Predictions of a model fitted to DFT for possibly hypothetical materials:

When InAl2Sb3 (P-4m2) is calculated with ML-r2SCAN+rVV10, the distance to the next valence band is 0.00 eV.
We ran ML-DFT-r2SCAN on Fr3Rb3Ac2U4O18 (P21/c) and found that its distance to the next valence band is 0.01 eV.
We ran ML-r2SCAN+rVV10 on C6H7N3O2 (P21/c) and found that its distance to the next valence band is 0.00 eV.
When Hg$_4$CaBa$_3$F$_{16}$ (P2$_1$, No. 4) is calculated with ML-DFT-r2SCAN, the distance to the next valence band is 0.00 eV.
When Ta$_2$SnO$_6$ (P2/c, No. 13) is calculated with ML-DFT-r2SCAN, the distance to the next valence band is 0.29 eV.
We ran ML-r2SCAN+rVV10 on InLi$_4$SbCl$_{12}$ (P4/mmm, No. 123) and found that its distance to the next valence band is 0.01 eV.
When Cs5I2Cl3 (P312) is calculated with ML-r2SCAN+rVV10, the distance to the next valence band is 0.00 eV.
We ran ML-r2SCAN+rVV10 on AlAuF$_8$ (Pccn, No. 56) and found that its distance to the next valence band is 0.00 eV.
When AcLa2AlWN6 (C2) is calculated with ML-DFT-r2SCAN, the distance to the next valence band is 0.10 eV.
We ran ML-r2SCAN+rVV10 on Zn$_{15}$H$_{12}$O$_4$S (P$\bar{1}$, No. 2) and found that its distance to the next valence band is 0.42 eV.
We ran ML-r2SCAN+rVV10 on La$_2$Te$_3$ (C2/m, No. 12) and found that its distance to the next valence band is 0.02 eV.
We ran ML-DFT-r2SCAN on SrKF$_3$ (Pm$\bar{3}$m, No. 221) and found that its distance to the next valence band is 0.00 eV.
We ran ML-r2SCAN+rVV10 on Si8Cl5F4 (R3) and found that its distance to the next valence band is 0.12 eV.
When Sc$_2$Se$_2$O (Cmc2$_1$, No. 36) is calculated with ML-r2SCAN+rVV10, the distance to the next valence band is 0.32 eV.
We ran ML-DFT-r2SCAN on Ba2Hg7F18 (P-1) and found that its distance to the next valence band is 0.00 eV.
We ran ML-r2SCAN+rVV10 on Li4Tl2Zn3I8F4 (P21) and found that its distance to the next valence band is 0.06 eV.
When BiNaSeTe (Cm, No. 8) is calculated with ML-r2SCAN+rVV10, the distance to the next valence band is 0.34 eV.
We ran ML-DFT-r2SCAN on Nd$_5$NbO$_{10}$ (P2$_1$/c, No. 14) and found that its distance to the next valence band is 0.00 eV.
We ran ML-r2SCAN+rVV10 on AsP$_2$F$_{15}$ (P6$_3$/mmc, No. 194) and found that its distance to the next valence band is 0.00 eV.
We ran ML-r2SCAN+rVV10 on HfH$_2$V$_2$O$_6$ (P$\bar{3}$m1, No. 164) and found that its distance to the next valence band is 0.07 eV.
We ran ML-DFT-r2SCAN on Sc$_3$NaCs$_2$F$_{12}$ (R$\bar{3}$m, No. 166) and found that its distance to the next valence band is 0.00 eV.
When GeSiSe4 (I-4) is calculated with ML-DFT-r2SCAN, the distance to the next valence band is 0.20 eV.
We ran ML-DFT-r2SCAN on Na2NbO2(SbO4) (C2) and found that its distance to the next valence band is 0.02 eV.
When CsS$_2$IO$_8$ (C2/m, No. 12) is calculated with ML-DFT-r2SCAN, the distance to the next valence band is 0.53 eV.